Crystal & Symmetry & Functional & Result \\
\hline
CuMn(CO3)2 & P21/c & ML-r2SCAN+U & mh 5.0 m_0 \\
Ca3MnCr2Co3O12 & P4122 & ML-r2SCAN+U & mh 6.9 m_0 \\
Hg(SCN)2 & C2/c & ML-r2SCAN+rVV10 & mh 1.96 m_0 \\
Ca2MnNbO6 & C2/m & ML-r2SCAN+U & mh 1.67 m_0 \\
La3BeInS7 & P63 & ML-r2SCAN meta-GGA & mh 1.27 m_0 \\
LiGa2TaN4 & Fmm2 & ML-r2SCAN meta-GGA & mh 1.43 m_0 \\
AgCaAlTe3 & C2/m & ML-r2SCAN+rVV10, without spin-orbit coupling, averaged at 300 K, over all directions & ⟨mh*⟩ 0.47 m_0 \\
CaGe2B2O8 & P-1 & ML-r2SCAN+rVV10 & mh 5.8 m_0 \\
Rb2KAlF6 & I4/m & ML-r2SCAN meta-GGA & mh 15.6 m_0 \\
Cu15Pb2Se6Br6O26 & P21/c & ML-r2SCAN meta-GGA & mh 7.5 m_0 \\
AgBiOSe & Cmcm & ML-r2SCAN meta-GGA & mh 0.60 m_0 \\
Y2MoSiO8 & Iba2 & ML-r2SCAN meta-GGA & mh 4.4 m_0 \\
K2Sn3TePb3S12 & R3 & ML-r2SCAN+rVV10 & mh 2.66 m_0 \\
Sc5SbSe3O6 & R32 & ML-r2SCAN meta-GGA & mh 0.84 m_0 \\
TiGe11N16 & Cm & ML-r2SCAN meta-GGA & mh 2.16 m_0 \\
Mg30MnNiO32 & P4/mmm & ML-r2SCAN+U & mh 16.3 m_0 \\